formula, functional, remark, static relative permittivity
non-crystalline Al0.91Bi0.09O1.5, ML-DFT (r2SCAN), a learned potential made the glass, 9.9